Estimates for ideal, clean interfaces

1. cubic TaN(100) grown on SrHg(110): ML-predicted r2SCAN+rVV10 work of separation W_sep 1.31 J/m^2
2. P213 CoSi(110) on Im-3m Li(110): ML-predicted r2SCAN+rVV10 work of separation W_sep 2.3 J/m^2
3. FePt(001) grown on Sc4C3(100): ML-predicted r2SCAN+rVV10 (remark: this method failed a lab check: work of separation) work of separation W_sep 3.05 J/m^2
4. ErMg(100) grown on Mg2Ge(110): ML-predicted r2SCAN+rVV10 (remark: this method failed a lab check: work of separation) work of separation W_sep 1.91 J/m^2
5. TbZn(110) grown on SrGeTeO6(0001): ML-predicted r2SCAN+rVV10 (remark: this method failed a lab check: work of separation) work of separation W_sep 2.05 J/m^2
6. TaSe3(001) grown on NaTlO2(10-14): ML-predicted r2SCAN+rVV10 (remark: this method failed a lab check: work of separation) work of separation W_sep 0.35 J/m^2
7. PdHg(101) grown on ZrTe(11-20): ML-predicted r2SCAN+rVV10 work of separation W_sep 1.61 J/m^2
8. cubic CdSe(110) grown on RbCl(100): ML-predicted r2SCAN+rVV10 work of separation W_sep 0.22 J/m^2
9. Fddd TiSi2(001) on C2/m CuAl(001): ML-predicted r2SCAN+rVV10 work of separation W_sep 2.87 J/m^2
10. I-42d CuInSe2(101) on P42/m La2Pd2O5(100): ML-predicted r2SCAN+rVV10 work of separation W_sep 1.1 J/m^2
11. Zn(0001) grown on Mo3Si(111): ML-predicted r2SCAN+rVV10 work of separation W_sep 3.3 J/m^2
12. P42/nmc HfO2(100) on P-31m BaSb2O6(10-12): ML-predicted r2SCAN+rVV10 work of separation W_sep 2.06 J/m^2
13. Ta2AlC(0001) grown on VTc(100): ML-predicted r2SCAN+rVV10 work of separation W_sep 5.68 J/m^2
14. NbRh3(100) grown on ZnAl2Se4(100): ML-predicted r2SCAN+rVV10 (remark: this method failed a lab check: work of separation) work of separation W_sep 2.24 J/m^2
15. Al(111) grown on ZnTe(111)A: ML-predicted r2SCAN+rVV10 (remark: this method failed a lab check: work of separation) work of separation W_sep 0.6 J/m^2
16. RuAl(100) grown on VTc(100): ML-predicted r2SCAN+rVV10 work of separation W_sep 8.68 J/m^2
17. Hf3Si2(110) grown on In(110): ML-predicted r2SCAN+rVV10 work of separation W_sep 2.63 J/m^2
18. I4/mmm TiH2(101) on Fm-3m KF(100): ML-predicted r2SCAN+rVV10 (remark: this method failed a lab check: work of separation) work of separation W_sep 0.29 J/m^2
19. Sr2Ru3O10(10-1) grown on CuScO2(11-20): ML-predicted r2SCAN+rVV10 (remark: this method failed a lab check: work of separation) work of separation W_sep 1.57 J/m^2
20. P63/mmc Cr2AlC(10-10) on P63/mmc V2GaC(10-10): ML-predicted r2SCAN+rVV10 work of separation W_sep 4.9 J/m^2
21. GaGeTe(0001) grown on RaF2(111): ML-predicted r2SCAN+rVV10 work of separation W_sep 0.52 J/m^2
22. Ta3AlC2(0001) grown on Y5Si3(0001): ML-predicted r2SCAN+rVV10 work of separation W_sep 3.64 J/m^2
23. Gd2Sn2O7(110) grown on Gd3NbO7(100): ML-predicted r2SCAN+rVV10 work of separation W_sep 1.88 J/m^2
24. Mo(110) grown on InGaP2(100) [zincblende (110)]: ML-predicted r2SCAN+rVV10 (remark: this method failed a lab check: work of separation) work of separation W_sep 2.96 J/m^2
25. Li3TaO4(001) grown on LiF(100): ML-predicted r2SCAN+rVV10 work of separation W_sep 0.39 J/m^2
26. ScVO4(100) grown on SrF2(111): ML-predicted r2SCAN+rVV10 work of separation W_sep 0.83 J/m^2
27. Pd(001) on Al2SiO5(001) (andalusite structure): ML-predicted r2SCAN+rVV10 (remark: this method failed a lab check: a work of adhesion's change between two substrates) work of separation W_sep 1.02 J/m^2
28. Pm-3m TmIn3(100) on P6/mmm HfB2(10-11): ML-predicted r2SCAN+rVV10 work of separation W_sep 2.6 J/m^2
29. LiTl(110) grown on Y2BiO2(001): ML-predicted r2SCAN+rVV10 work of separation W_sep 1.65 J/m^2
30. Pt(100) grown on trigonal La2O3(01-11): ML-predicted r2SCAN+rVV10 (remark: this method failed a lab check: work of separation) work of separation W_sep 1.51 J/m^2
31. Ni(110) grown on AlAs(110): ML-predicted r2SCAN+rVV10 (remark: this method failed a lab check: work of separation) work of separation W_sep 2.61 J/m^2
32. TaNi2(001) grown on RbN3(001): ML-predicted r2SCAN+rVV10 (remark: this method failed a lab check: work of separation) work of separation W_sep 1.16 J/m^2